Estimated by a model fitted to DFT

estimated HSE06 gives carbon on the oxygen site beside beryllium in place of one hafnium atom in ferroelectric orthorhombic HfO2 a pair binding energy (Be_Hf(-2) + C_O(+4) → Be_Hf–C_O(+2)) of 4.33 eV.